Surrogate-model predictions

The complex formed by an Al-site vacancy and O-site S in alpha-alumina was studied in ML-HSE06, where its Eb for neutral pair from neutral constituents (positive if bound) equals 5.05 eV.

Within estimated HSE06, As on In's site next to F on O's site in bixbyite In2O3 (Ia-3) (remark: shallow levels aren't counted) is found to have a (+/3+) defect level above the top of the valence band of 1.81 eV.

The complex formed by the F interstitial and Y-site La in cubic yttrium oxide (Ia-3) was studied in surrogate HSE06, where its Eb for La_{Y}× + F_{i}′ → (La_{Y}–F_{i})′ (positive if bound) equals 0.22 eV.

The complex formed by the Fe interstitial and Sn-site Nb in rutile tin dioxide (P42/mnm) was studied in ML-estimated HSE06 (remark: shallow levels aren't counted), where its (+/2+) defect level below the bottom of the conduction band equals 0.59 eV.

Within ML-estimated HSE06, La on Hf's site next to interstitial Be in HfO2 (Pca21) (remark: shallow levels aren't counted) is found to have a (3-/-) defect level above the top of the valence band of 5.53 eV.

Within ML-r2SCAN, Cl migration by the interstitial mechanism in WS2 (P63/mmc) (bulk 2H, charge -1) is found to have a migration barrier of 1 eV.

The complex formed by Ga-site In and Ga-site Ca in gallium antimonide was studied in surrogate HSE06, where its Eb for neutral pair from neutral constituents (positive if bound) equals -0.05 eV.

Within ML-predicted HSE06, Ca on Zn's site next to Ga on Zn's site in wurtzite ZnO (P63mc) is found to have an Eb for neutral pair from neutral constituents (positive if bound) of 0.05 eV.